Machine-learning estimates, not calculations

We ran estimated r2SCAN+rVV10 on the Sn(100)/OsO2(101) (rutile structure) interface (remark: this method has passed no lab check, and failed one on pairs that react) and found that its work of separation is 1.33 J m⁻².

When Ir(111) (Fm-3m) on RbO(011) (Immm) is calculated with estimated r2SCAN+rVV10 (remark: this method failed a lab check: work of separation), the work of separation is 0.76 J m⁻².